Na dissolved in Al at 450 K by ML-r2SCAN meta-GGA → ΔG<sub>seg</sub> at grain boundaries -0.84 eV
Sn in Mo at 700 K by ML-r2SCAN meta-GGA → ΔG<sub>seg</sub> at grain boundaries -0.91 eV
Fe in Cu at 650 K by ML-r2SCAN meta-GGA → ΔG<sub>seg</sub> at grain boundaries -0.14 eV
Ga in Cu at 800 K by ML-r2SCAN meta-GGA → ΔG<sub>seg</sub> at grain boundaries -0.22 eV
Ti dissolved in Mo at 800 K by ML-r2SCAN meta-GGA → ΔG<sub>seg</sub> at grain boundaries -0.10 eV
Al dissolved in Au at 750 K by ML-r2SCAN meta-GGA → ΔG<sub>seg</sub> at grain boundaries -0.28 eV
Br dissolved in Cu at 550 K by ML-r2SCAN meta-GGA → ΔG<sub>seg</sub> at grain boundaries -1.14 eV
Sr in Ir at 700 K by ML-r2SCAN meta-GGA → ΔG<sub>seg</sub> at grain boundaries -2.28 eV
Tl dissolved in Cu at 750 K by ML-r2SCAN meta-GGA → ΔG<sub>seg</sub> at grain boundaries -0.73 eV
K dissolved in W at 800 K by ML-r2SCAN meta-GGA → ΔG<sub>seg</sub> at grain boundaries -2.69 eV
Ta dissolved in Ni at 800 K by ML-r2SCAN meta-GGA → ΔG<sub>seg</sub> at grain boundaries -0.50 eV
In dissolved in Ni at 900 K by ML-r2SCAN meta-GGA → ΔG<sub>seg</sub> at grain boundaries -0.72 eV